Machine-learning estimates, not calculations

compound	symmetry	case	theory	remark	result
4H-silicon carbide	-	beryllium replacing carbon complexed with an interstitial lithium atom	surrogate DFT-HSE06	shallow levels aren't counted	transition level above valence band (0/-1) 1.02 eV
bixbyite indium sesquioxide	-	interstitial cobalt atom complexed with an interstitial lithium atom	surrogate DFT-HSE06	shallow levels aren't counted	transition level above valence band (+4/+3) 0.41 eV
zinc-blende SiGe	-	boron replacing silicon complexed with niobium replacing silicon, ordered alloy	ML-predicted DFT-HSE06	shallow levels aren't counted	transition level above valence band (0/-1) 0.69 eV
hafnium orthosilicate	I4<sub>1</sub>/amd, tetragonal	boron replacing hafnium complexed with gallium replacing silicon	ML-DFT-HSE06	shallow levels aren't counted	transition level above valence band (+1/0) 0.53 eV
zinc-blende AlAs	F-43m	Se on As's site next to Zr on Al's site	ML-DFT-HSE06	shallow levels aren't counted	transition level above valence band (+1/0) 1.47 eV
CuAu-I ordered InGaAs<sub>2</sub>	-	germanium replacing indium complexed with an interstitial beryllium atom, ordered alloy	estimated DFT-HSE06	shallow levels aren't counted	transition level above valence band (+3/+1) 0.32 eV
sphalerite zinc telluride	-	zinc divacancy	estimated DFT-HSE06	shallow levels aren't counted	transition level above valence band (0/-2) 0.59 eV
hafnium dioxide	Pca2<sub>1</sub>, orthorhombic	carbon replacing oxygen complexed with cadmium replacing hafnium	ML-predicted DFT-HSE06	shallow levels aren't counted	transition level above valence band (0/-2) 3.61 eV
beta-Si3N4	P63/m	Ti on Si's site next to Zn on Si's site	surrogate DFT-HSE06	shallow levels aren't counted	transition level above valence band (-1/-2) 1.42 eV
α-quartz SiO2	P3221	P on O's site next to interstitial F	ML-predicted DFT-HSE06	shallow levels aren't counted	transition level above valence band (0/-1) 5.2 eV
HZO	Pc, monoclinic	hafnium–zirconium divacancy, ordered alloy	surrogate DFT-HSE06	shallow levels aren't counted	transition level above valence band (-1/-2) 1.58 eV
c-silicon	-	substitutional bromine atom complexed with an interstitial beryllium atom	ML-estimated DFT-HSE06	shallow levels aren't counted	transition level above valence band (+2/+1) 0.5 eV